ML-r2SCAN with HSE06 band edges predicts that a MoNi4/SiGe(110) Schottky contact (remark: this method failed a lab check) has an n-type barrier height of 0.7 eV.
ML-r2SCAN with HSE06 band edges gives an YZn12/Ge(110) Schottky contact (remark: this method failed a lab check) an n-type barrier height of 0.5 eV.
ML-r2SCAN with HSE06 band edges predicts that an AuSn/AlN(10-10) Schottky contact (remark: this method failed a lab check) has an n-type barrier height of 2.7 eV.
ML-r2SCAN with HSE06 band edges gives a Pt2Te3/SiGe(110) Schottky contact (remark: this method failed a lab check) an n-type barrier height of 0.8 eV.
ML-r2SCAN with HSE06 band edges gives an Y2C/AlN(000-1) Schottky contact (remark: this method failed a lab check) an n-type barrier height of 1.8 eV.
ML-r2SCAN with HSE06 band edges gives a V2Ga5/Si(001) Schottky contact (remark: this method failed a lab check) an n-type barrier height of 0.5 eV.
ML-r2SCAN with HSE06 band edges predicts that a PdGa5/Si(001) Schottky contact (remark: this method failed a lab check) has an n-type barrier height of 0.6 eV.
ML-r2SCAN with HSE06 band edges predicts that ScNiSi on ZnO(0001) (remark: this method failed a lab check) has an n-type barrier height of -0.7 eV.
ML-r2SCAN with HSE06 band edges predicts that a ScAg/O-terminated diamond(110) Schottky contact (remark: this method failed a lab check) has an n-type barrier height of 3.5 eV.
ML-r2SCAN with HSE06 band edges predicts that a VRh/Si(111) Schottky contact, with segregated As (remark: this method failed a lab check) has an n-type barrier height of 0.5 eV.
ML-r2SCAN with HSE06 band edges predicts that a Pd5B2/AlGaN2(0001) Schottky contact (remark: this method failed a lab check) has an n-type barrier height of 2.1 eV.
ML-r2SCAN with HSE06 band edges gives a V3Ir/CdTe(110) Schottky contact (remark: this method failed a lab check) an n-type barrier height of 0.0 eV.
ML-r2SCAN with HSE06 band edges predicts that a ZrIr2/6H-SiC(000-1) Schottky contact (remark: this method failed a lab check) has an n-type barrier height of 1.0 eV.
ML-r2SCAN with HSE06 band edges gives LaIr2 on InAs(001) (remark: this method failed a lab check) an n-type barrier height of -0.6 eV.
ML-r2SCAN with HSE06 band edges gives a NiAl/Ge(001) Schottky contact (remark: this method failed a lab check) an n-type barrier height of 0.5 eV.
ML-r2SCAN with HSE06 band edges gives a TiIr/H-terminated diamond(111) Schottky contact (remark: this method failed a lab check) an n-type barrier height of 4.5 eV.
ML-r2SCAN with HSE06 band edges gives a Ru2P/β-Ga2O3(100) Schottky contact (remark: this method failed a lab check) an n-type barrier height of 0.8 eV.
ML-r2SCAN with HSE06 band edges gives a Zr2Ga/Si(110) Schottky contact, with segregated Li (remark: this method failed a lab check) an n-type barrier height of 0.3 eV.
ML-r2SCAN with HSE06 band edges predicts that a ZrNi2Si2/ZnTe(001) Schottky contact (remark: this method failed a lab check) has an n-type barrier height of 1.4 eV.
ML-r2SCAN with HSE06 band edges gives a ScRe2/Ge(111) Schottky contact (remark: this method failed a lab check) an n-type barrier height of 0.4 eV.
ML-r2SCAN with HSE06 band edges predicts that a CoSn2/Ge(110) Schottky contact (remark: this method failed a lab check) has an n-type barrier height of 0.6 eV.
ML-r2SCAN with HSE06 band edges predicts that a Ba/ZnO(0001) Schottky contact (remark: this method failed a lab check) has an n-type barrier height of -0.7 eV.
ML-r2SCAN with HSE06 band edges predicts that a Ni2Ga3/ZnO(0001) Schottky contact (remark: this method failed a lab check) has an n-type barrier height of 0.0 eV.
ML-r2SCAN with HSE06 band edges gives a BeCo/BeTe(110) Schottky contact (remark: this method failed a lab check) an n-type barrier height of 1.6 eV.